At the ML-optB86b-vdW level, trigonal MnAl3Sn2SeI13 (P3m1, No. 156) shows an estimated band gap of 1.58 eV.